About these data: all values are estimated by a machine-learned model of the named method and are neither calculated nor measured. Some random noise has been added.

For an overlayer of Pt(001) on wurtzite-type ZnO(10-10) with 7.2e14 C atoms per square centimetre at the buried interface (remark: this method failed a lab check: a work of adhesion's change between two substrates), the relaxed separation work (lower of the values for leaving the impurity on the film or on the substrate) at the surrogate r2SCAN+rVV10 level of theory is 1.68 J/m2.
Within surrogate r2SCAN+rVV10, the separation energy per unit area (after relaxation, impurity kept on the side that minimizes the energy) for the Cu(111)/TaN-ended TaN(11-21) (ε-TaN structure) interface with an amount of Al equivalent to 1/2 ML (remark: this method has passed no lab check, and failed one on pairs that react) comes to 3.01 J/m2.
If you need the relaxed work of separation (impurity left on the energetically preferred surface) for a film of In(101) on Ta-ended tungsten carbide-type TaN(0001) with H at 13.5 atoms per nm² at the interface (remark: not checked against measurements), surrogate r2SCAN gives about 0.67 J/m².
Property: work of separation (relaxed separated slabs minus the joined interface, per unit area, with the impurity on its preferred side); system: Al(111) on MgB-ended aluminium diboride-type MgB2(10-14) with an amount of Si equivalent to 0.12 ML trapped beneath the film (remark: this method has passed no lab check, and failed one on pairs that react); surrogate r2SCAN+rVV10 value: about 1.9 J/m2.
The surrogate r2SCAN result for the relaxed adhesion energy (work per area to split the interface, minimized over which surface keeps the impurity) of the Ga(010)/Ta-ended TaN(10-11) (tungsten carbide structure) stack with 1/2 ML of H between the layers (remark: not checked against measurements) is 2.0 J/m2.
The value we adopt for the surrogate r2SCAN+rVV10 work of separation of the Ta(110)/Sc2O3(110) (bixbyite structure) stack with a sheet density of 7.3e14 O atoms per cm² between the layers (remark: this method failed a lab check: a work of adhesion's change between two substrates) is 1.2 J/m2.
For reference, the surrogate r2SCAN relaxed work of adhesion for Au(111) on TaSi2(10-11) (C40 structure) with a sheet density of 1.1e15 Cl atoms per cm² trapped beneath the film (remark: not checked against measurements) is about 0.03 J/m².
If you need the work of separation for the TiN(001)/La-ended La2SiO5(010) (X1 oxyorthosilicate structure) boundary decorated with P at a dose of 1.4e15 cm^-2 (remark: not checked against measurements), surrogate r2SCAN gives 0.5 J/m².
Question: For the W(110)/B-ended CuAl2-type W2B(001) interface after the addition of 0.44 ML of F (remark: not checked against measurements), what is the work of separation after relaxation in surrogate r2SCAN? Answer: 0.6 J/m².
For the relaxed work of separation (impurity left on the energetically preferred surface) for Ta(110) bonded to N-ended ε-Fe2N-type Ta2N(-12-11) with an amount of H equivalent to 0.85 ML in between (remark: this method has passed no lab check, and failed one on pairs that react), the surrogate r2SCAN+rVV10 value is about 3.3 J/m².
For an overlayer of La(111) on CrB-type VB(101) with 5.9 atoms of C per square nanometre at the buried interface (remark: this method has passed no lab check, and failed one on pairs that react), surrogate r2SCAN+rVV10 gives the relaxed work of separation (cost per unit area of detaching the film, with the impurity on the more favourable face) as 2.8 J/m².
In the case of the CuPd(110)/PtCoO2(01-12) (delafossite structure) interface with 5.8e14 atoms/cm² of H (remark: not checked against measurements), the relaxed work of separation from surrogate r2SCAN is about 1.4 J/m2.
For the Ir(111)/quartz-type GeO2(0001) junction incorporating a sheet density of 1.3e15 F atoms per cm² (remark: this method failed a lab check: a work of adhesion's change between two substrates), the relaxed work of separation at the surrogate r2SCAN+rVV10 level of theory is about 0.4 J/m².
Result for rhombohedral MoB2-type MoB2(10-14) covered first with O at 0.25 monolayer coverage and then with Be(0001) (remark: not checked against measurements), surrogate r2SCAN level, work of separation after relaxation: about 1.3 J/m2.
As for an interface holding a sheet density of 2.8e14 F atoms per cm² between Nb(110) and rock salt-type MgO(001) (remark: this method failed a lab check: a work of adhesion's change between two substrates), the work of separation with surrogate r2SCAN+rVV10 comes out at 0.56 J/m².
Surrogate r2SCAN+rVV10 predicts the work of separation (relaxed, with the impurity staying on whichever surface gives the lower energy) for Ru(0001) in contact with PbO(001) (litharge structure) across an interface containing 7.4 Cl atoms per square nanometre (remark: this method failed a lab check: a work of adhesion's change between two substrates) to be 0.6 J/m2.
If surrogate r2SCAN+rVV10 is used for In(101) deposited over an amount of F equivalent to 1.27 ML on rutile-type MgF2(110) (remark: this method failed a lab check: a work of adhesion's change between two substrates), the resulting relaxed work of separation (cost per unit area of detaching the film, with the impurity on the more favourable face) is 0.9 J/m².
With the surrogate r2SCAN functional, the work of separation for the Pb(111)/MgO(110) (rock salt structure) interface with 1.14 ML of N (remark: not checked against measurements) works out to about 0.1 J/m2.
